{"compound": "monoclinic NbTe2(20-1) on an orthorhombic BaAu2P4(011) substrate", "method": "ML-r2SCAN+rVV10 with HSE06 band edges", "remark": "this method failed a lab check", "Schottky barrier Φn [eV]": 0.60}
{"compound": "double perovskite Ca3WO6(10-1)/rhombohedral SnSb2Te4(0001) interface", "method": "ML-r2SCAN+rVV10 with HSE06 band edges", "hole barrier from the film into the substrate [eV]": -2.87}
{"compound": "CoSn2/ZnSe(110) Schottky contact", "method": "ML-DFT-r2SCAN", "interfacial energy [J/m²]": 0.66}
{"compound": "GaAs0.125Sb0.875/In0.4375Ga0.5625As on InP(001)", "method": "ML-HSE06 with spin–orbit coupling", "remark": "this method failed a lab check", "electron barrier from the first layer into the second layer [eV]": -0.74}
{"compound": "SrBi3Fe3HfO12", "space_group": "R3", "method": "ML-r2SCAN+U and HSE06", "high-frequency dielectric constant ε∞": 5.56}
{"compound": "NaMnCl3(101) surface", "space_group": "Pnma", "method": "ML-r2SCAN+rVV10", "ionization potential [eV]": 6.37}
{"compound": "Ge7Sn channel with an a-Sc0.9Ta0.1O1.6 dielectric", "method": "ML-r2SCAN with hybrid band edges", "remark": "a learned potential made the glass; this method failed a lab check", "conduction-edge offset (insulator relative to the semiconductor) [eV]": 2.98}
{"compound": "FeGaCl5", "space_group": "C2/c", "method": "ML-r2SCAN+U+rVV10 and HSE06", "static relative permittivity": 5.28}
{"compound": "amorphous 43Al2O3·51.9HfO2·5.2La2O3", "method": "ML-DFT-r2SCAN", "remark": "a learned potential made the glass", "DC dielectric constant": 13.6}
{"compound": "BeCdHg2S4", "space_group": "R-3", "system": "S on Be's site", "method": "ML-r2SCAN+rVV10 with HSE06 band edges", "remark": "further charges may be stable", "charge-state transition level (0/1−) referenced to the VBM [eV]": 1.45}
{"compound": "Sb12NbO20", "space_group": "I23", "method": "ML-DFT-r2SCAN", "bulk modulus [GPa]": 38.7}
{"compound": "BeAlPbN3", "space_group": "Cc", "method": "ML-DFT-HSE06", "predicted electronic band gap [eV]": 2.12}
{"compound": "amorphous 80.2Ta2O5·19.8TeO2", "method": "ML-r2SCAN+rVV10", "remark": "a learned potential made the glass", "elastic modulus (E) [GPa]": 87}
{"compound": "Y7GeVW7O32", "space_group": "P1", "method": "ML-r2SCAN+U", "hole eff. mass [mₑ]": 12.4}
{"compound": "amorphous 70.4HfO2·17.9ZrO2·7.8Nb2O5·3.9Al2O3", "method": "ML-r2SCAN with HSE06's shift", "remark": "a learned potential made the glass; this method failed a lab check", "predicted Tauc band gap [eV]": 4.47}
{"compound": "Ni2Co3O9", "space_group": "P-1", "method": "ML-DFT-r2SCAN", "unscreened plasma frequency [eV]": 1.14}